Estimates from a network trained on simulations for known or invented materials:

Calculations on AlZrMoO6 [#102] with ML-r²SCAN+U yield a me* in the ab plane of 4.9 m_0.